Estimates, from a fitted model

Columns: ML-estimated Debye temperature [K]; ML-estimated polycrystalline bulk modulus [GPa]; ML-estimated energy of formation [eV/atom]
W3Ge7 = 453 180 0.01
Co₇Fe₂Zr₃Ge₅ = 402 170 -0.51
Ca₀.₉₈Os₃.₆₈Ru₀.₃₂As₁₂.₀₈ = 353 140 -0.36
ZnCo3O = 381 180 -0.55
Mg₁₃Eu = 343 35 -0.05
OIrSe = 296 170 -0.61
Ba₂Al₃As₂O₂ = 306 66 -1.79
CuFe₂Sr₂As₂O₂ = 271 73 -1.39
RuAlYb [P6̄2m, no. 189] = 248 110 -0.56
Zr₂Ni₀.₉₅Fe₀.₀₅ = 226 110 -0.35
EuTl2GeSe4 = 145 27 -0.88
Ba₀.₁₄Sr₀.₈₆Pb₃ = 134 37 -0.43
Ti₂AlC₀.₂₁N₀.₇₉ = 718 170 -1.12
Ba₀.₈₉Ir₄Si₇.₂P₄.₈ = 399 150 -0.64
Ru₄Cu₃SmSe₁₂ = 254 100 -0.58
RhYSi₄ [Pbam, no. 55] = 497 130 -0.68